Surrogate-model predictions for possibly hypothetical materials (not first-principles results):

ML-HSE06 run on (011)-oriented orthorhombic SrAl2S4 surface in Cccm, from the bulk band edges finished: VBM depth below vacuum = 7.32 eV
ML-HSE06 run on Na2Mo2O7 in P-1, (010) surface, from the bulk band edges finished: VBM depth below vacuum = 8.16 eV
ML-HSE06 run on RbIn5S8 in C2/m, (100) surface, from the bulk band edges finished: VBM depth below vacuum = 6.41 eV
ML-HSE06 run on (20-1)-oriented monoclinic BiMoO4Cl surface in C2/m, from the bulk band edges finished: VBM depth below vacuum = 8.33 eV